Surrogate-model predictions.

At the ML model of a learned potential level, amorphous Sc44Y33Ta23 oxide shows a density of 5.41 g/cm³.

At the ML model of a learned potential level, a-Ge16Ga12Te72 shows a density of 5.33 g/cm³.